Surrogate-model predictions

formula	symmetry	case	method	remark	result
MgO	Fm-3m	F on O's site next to interstitial C	surrogate HSE06	shallow levels aren't counted	transition level above valence band (+3/+2) 1.94 eV
wurtzite GaN	-	Hf on Ga's site next to interstitial Be	ML-estimated HSE06	shallow levels aren't counted	energy of the +3/+1 transition above the valence band top 2.84 eV
rhombohedral LaAlO3	-	complex of Cl on the O sublattice and a single Mo atom replacing Al at nearest-neighbour separation	surrogate HSE06	shallow levels aren't counted	0/-1 ionization level above the VBM 5.22 eV
C	Fd-3m	1NN complex of one O atom in place of a host C atom with In at a site normally held by C	ML-estimated HSE06	shallow levels aren't counted	-1/-2 thermodynamic level (from VBM) 4.83 eV
monoclinic HfO2	P21/c	Ti_Hf-H_i pair	surrogate HSE06	shallow levels aren't counted	thermodynamic charge transition level (-2/-3) from the valence band 5.58 eV
4H-SiC	-	S at a site normally held by C directly beside F on the C sublattice	ML-HSE06	shallow levels aren't counted	0/-1 thermodynamic level (from VBM) 3.08 eV
A-La2O3	-	Ba on La's site next to a vacancy of La	ML-HSE06	shallow levels aren't counted	position of the -2/-4 level above the VBM 1.81 eV
silicon	-	Al on Si's site next to Zn on Si's site	ML-estimated HSE06	shallow levels aren't counted	transition level above valence band (0/-1) 0.28 eV
InGaZnO4	P2/m	Ag_In-W_In complex, an ordered alloy	surrogate HSE06	shallow levels aren't counted	energy of the +2/+1 transition above the valence band top 0.49 eV
ZrSiO4	I41/amd	nearest-neighbour configuration of Zn occupying one Zr site and N occupying one O site	surrogate HSE06	shallow levels aren't counted	(-1/-2) level measured from the valence band maximum 2.55 eV
bixbyite In2O3	-	Cl_O-Zn_In complex	ML-predicted HSE06	shallow levels aren't counted	transition level for +1/0 relative to the VBM 0.39 eV
2H-WS2	P63/mmc	Mn on W's site next to interstitial N	surrogate HSE06	shallow levels aren't counted	transition level above valence band (0/-1) 1.33 eV
β-Ga2O3	-	complex of the Sc-on-Ga substitution and an extra Cu atom between lattice sites at nearest-neighbour separation	surrogate HSE06	shallow levels aren't counted	+1/-1 thermodynamic level (from VBM) 4.06 eV
zinc-blende ZnS	-	nearest-neighbor pair of rhenium on the zinc site and hafnium substituting for zinc	surrogate HSE06	shallow levels aren't counted	E(+2/+1) − E_VBM 2.02 eV
rutile (TiO2)	-	Ba_Ti-Zr_Ti pair	ML-HSE06	shallow levels aren't counted	transition level above valence band (+2/+1) 0.23 eV
wurtzite AlN	P63mc	one W atom in place of a host Al atom and Hf on the Al sublattice on neighbouring sites	ML-estimated HSE06	shallow levels aren't counted	location of ε(+4/+3) above the valence band edge 0.94 eV